Q: What does ML-r²SCAN+U give for Tl2PdF6 (Fm-3m)?
A: The mh* is 2.5 mₑ.

Task: estimate the ML model of a dielectric-dependent hybrid+SOC result for the junction between BaSnO3 and AgNbO3 on PbHfO3(001) (remark: this method failed a lab check).
Answer: electron barrier from BaSnO3 into AgNbO3 0.2 eV

Q: What does ML-r²SCAN+rVV10 with HSE06 band edges give for Ta(110) on top of LiNbO3(11−20) (lithium niobate structure)?
A: The n-type SBH is 0.8 eV.

Task: estimate the ML-r²SCAN+rVV10 result for amorphous Al$_{0.46}$Si$_{0.33}$Mg$_{0.21}$O$_{x}$ (remark: a learned potential made the glass).
Answer: ρ 2.8 g/cm^3

Task: estimate the ML-DFT-r2SCAN result for MgAl4Ge2Pb2O7 (P-1) (T = 300 K).
Answer: lattice thermal conductivity κ_pure of isotopically pure material 5 W/(m·K)

Q: What does ML-DFT-r2SCAN give for ReGe (Pnma)?
A: The rigidity modulus is 89 GPa.

Q: What does ML-RPBE give for the (0001) surface plane of Ti2Al2P (P-3m1)?
A: The OH adsorption energy (RPBE) is -0.9 eV.

Task: estimate the ML-r²SCAN+rVV10 result for Fe2Sn3Ge3Sb2 (I-4m2).
Answer: K0 67 GPa

Task: estimate the ML-HSE06+SOC result for the junction between Al0.1875Ga0.8125As0.625P0.375 and AlAs1−xPx (x = 0.6875) on GaP(001) (remark: this method failed a lab check).
Answer: electron barrier from Al0.1875Ga0.8125As0.625P0.375 into AlAs0.3125P0.6875 -0.5 eV

Q: What does ML-r²SCAN with HSE06 band edges give for the TiIr/Si(001) interface, with segregated S (remark: this method failed a lab check)?
A: The n-type SBH is 0.4 eV.

Task: estimate the ML-DFT-r2SCAN result for Ir3Ba on amorphous SiO2 (remark: a learned potential made the glass).
Answer: W_sep (unrelaxed) 1.3 J/m2

Task: estimate the ML-DFT-r2SCAN result for non-crystalline Si0.62Mg0.38OxNy (N/(N+O) = 0.32) (remark: a learned potential made the glass).
Answer: per-atom formation energy -2.3 eV atom⁻¹

Task: estimate the ML-r²SCAN+rVV10 with HSE06 band edges result for the cubic CdTe(110)/rhombohedral Ba3Nb2O8(01-12) interface.
Answer: hole barrier from CdTe into Ba3Nb2O8 2.5 eV

Task: estimate the ML-r²SCAN with HSE06 band edges result for substitutional Ti on the vanadium site (Ti_{V}) in AgVO3 (Cm) (remark: further charges may be stable).
Answer: (−/0) thermodynamic transition level above the valence band edge 0.8 eV

Q: What does ML-r²SCAN+rVV10 give for CuAl3PN5 (P-421m)?
A: The K0 is 221 GPa.

Q: What does ML-DFT-r2SCAN give for LiCu2Br6 (P42/mnm)?
A: The ΔEf is -0.6 eV atom⁻¹.

Task: estimate the ML-DFT-HSE06 result for the (100) surface plane of CsInCl4 (Pnma) (from the bulk band edges).
Answer: VBM depth below vacuum 8.0 eV

Q: What does ML-r²SCAN+rVV10 give for non-crystalline Zr0.49Si0.34B0.12Al0.05O1.915 (remark: a learned potential made the glass)?
A: The ρ is 3.9 g/cm^3.

Q: What does ML-DFT-r2SCAN give for Sr2ZrAg2Sn2Se8 (Pnnm)?
A: The high-frequency dielectric constant is 10.

Task: estimate the ML-DFT-PBEsol result for N3As2 (P4/mmm).
Answer: rigidity modulus 31 GPa

Task: estimate the ML model of a learned potential result for amorphous Si35As18S47.
Answer: ρ 2.2 g/cm^3

Task: estimate the ML-DFT-r2SCAN result for HfSiO4 with a Ni3Zr metal gate, with 4.5 O/nm² at the interface (remark: a learned potential made the glass).
Answer: W_sep (unrelaxed) 2.2 J/m2

Task: estimate the ML-DFT-r2SCAN result for BeSrPo2 (I-42d).
Answer: electronic part of the relative permittivity at the r²SCAN level 7.7

Task: estimate the ML-DFT-r2SCAN result for the a-SiO2/a-HfO2 interface with P–W oxide interlayer (cation ratio 75:25) (remark: a learned potential made the glass; this method failed a lab check; the HfO2 is largely crystalline).
Answer: shift in threshold voltage -0.46 V